Estimates for ideal, clean interfaces

Q: What does estimated r²SCAN+rVV10 give for a film of Sr(001) on CrB-structured VB(111) (remark: this method has passed no lab check, and failed one on pairs that react)?
A: The work of separation is 2.01 J/m².

Task: estimate the estimated r²SCAN+rVV10 result for B2 PrMg(111) deposited on rhombohedral La₄Ti₃O₁₂(011̄2) (remark: this method failed a lab check: work of separation).
Answer: work of separation 2.18 J/m²

Task: estimate the estimated r²SCAN+rVV10 result for hexagonal HfB₂(101̄1) deposited on cubic LaTe(100).
Answer: work of separation 2.26 J/m²

Task: estimate the estimated r²SCAN+rVV10 result for Pb(001) on Ta2B(101) (CuAl2 structure) (remark: this method has passed no lab check, and failed one on pairs that react).
Answer: work of separation 2.22 J/m²

Task: estimate the estimated r²SCAN+rVV10 result for tetragonal Zr₃Si(110) deposited on CsCl-type PrCd(100).
Answer: work of separation 2.62 J/m²

Task: estimate the estimated r²SCAN+rVV10 result for R-3m B13C2(01-12) on R-3m CaCN2(01-12) (remark: this method failed a lab check: work of separation).
Answer: work of separation 1.57 J/m²

Task: estimate the estimated r²SCAN+rVV10 result for tetragonal PtS(110) deposited on orthorhombic Zn₂SnO₄(001) [spinel (100)].
Answer: work of separation 1.48 J/m²

Q: What does estimated r²SCAN+rVV10 give for Ir(111) on MgWO4(−111) (wolframite structure) (remark: this method failed a lab check: a work of adhesion's change between two substrates)?
A: The work of separation is 1.08 J/m².